{"compound": "(110)-oriented CsMn2P2 surface", "space_group": "I4/mmm", "method": "ML-DFT (r2SCAN)", "electron work function [eV]": 2.98}
{"compound": "TiGa3/SiGe(001) contact", "method": "ML-r2SCAN with HSE06 band edges", "remark": "this method failed a lab check", "Schottky barrier Φn [eV]": 0.57}
{"compound": "La3InO6", "space_group": "R-3", "system": "O self-interstitial", "method": "ML-r2SCAN with HSE06 band edges", "remark": "further charges may be stable", "(+1/0) CTL above the VBM [eV]": 0.69}
{"compound": "Ni7GeSb2P2", "space_group": "I4/mmm", "method": "ML-DFT (r2SCAN)", "shear elastic modulus [GPa]": 60}
{"compound": "germanium carbide", "space_group": "Pm", "method": "ML-r2SCAN+rVV10", "shear elastic modulus [GPa]": 142}
{"compound": "Mg3HfCu8", "space_group": "P3m1", "method": "ML-r2SCAN, from the Fermi surface", "average plasma frequency [eV]": 4.04}
{"compound": "(0001)-oriented WBe2C2 surface", "space_group": "P-3m1", "method": "ML-RPBE", "DFT (RPBE) adsorption energy for N* [eV]": 0.28}
{"compound": "(001)-oriented CaPTe3 surface", "space_group": "P21/c", "method": "ML-DFT (r2SCAN)", "surface energy [J/m^2]": 0.19}
{"compound": "NdYIn2O6", "space_group": "P31m", "system": "at T = 300 K", "method": "ML-DFT (r2SCAN)", "kL (no isotope scattering) [W/m-K]": 7.6}
{"compound": "Mg3In2S6", "space_group": "P3m1", "method": "ML-DFT (r2SCAN)", "static dielectric constant κ": 8.9}
{"compound": "(001)-oriented Cu2TePt2Se surface", "space_group": "P4/nmm", "method": "an ML model of the study of adsorption in HSE06 (starting from r2SCAN's structures)", "Ead of H using HSE06 [eV]": 0.38}
{"compound": "Sr0.5Ba0.5TiO3/Ca0.5Ba0.5TiO3 heterostructure, coherently strained to (001)-oriented KNbO3", "method": "an ML model of a dielectric-dependent hybrid+SOC", "remark": "this method failed a lab check", "valence band offset Ev(first layer) − Ev(second layer) [eV]": 0.09}
{"compound": "PbSnO3/KNbO3 heterostructure, coherently strained to (001)-oriented BiScO3", "method": "an ML model of a dielectric-dependent hybrid+SOC", "remark": "this method failed a lab check", "conduction band offset Ec(second layer) − Ec(first layer) [eV]": -0.61}
{"compound": "ScS(100) on LiF(100)", "method": "ML-r2SCAN+rVV10", "remark": "this method failed a lab check", "W_sep [J/m^2]": 0.26}
{"compound": "amorphous SrO–Al2O3–SiO2 (59 mol% SrO, 15.6 mol% Al2O3, 25.4 mol% SiO2)", "method": "an ML model of a learned potential", "volumetric mass density [g/cm³]": 3.68}
{"compound": "Ba3Y8In8Ni", "space_group": "I4/mcm", "method": "ML-DFT (r2SCAN)", "intraband plasma frequency [eV]": 1.55}